crystal	symmetry	system	theory	remark	result
BeIn2SnO6	Pna21	-	ML-r2SCAN+rVV10	-	formation energy -2.1 eV/atom
Zr4Mo12Zn21	P-62m	(10-10) slab	ML-r2SCAN meta-GGA	-	surface energy 1.9 J/m2
Ba4Sn2Ge3Te12	P2_1/c	-	ML-r2SCAN+D4	-	formation energy -0.9 eV/atom
LaSi on 6H-SiC(0001)	-	-	ML-r2SCAN meta-GGA	-	interface energy 1.8 J/m²
ScAlN2(110) [wurtzite (10-10)]/CuGaSe2(110)	-	-	ML-r2SCAN+rVV10 with HSE06 band edges	-	valence offset (film less substrate) -1.4 eV
a-SiHfOxNy (Si:Hf = 54:46, O:N = 94:6)	-	-	ML-r2SCAN meta-GGA	a learned potential made the glass	static dielectric constant 9
PbCrO(BO3)	Pnma	temperature: 300 K	ML-r2SCAN+U	-	isotopically pure lattice thermal conductivity 7 W/(m K)
a-Pb0.58Zr0.28Si0.14O1.42	-	-	ML-r2SCAN+rVV10	a learned potential made the glass	Young's modulus 45 GPa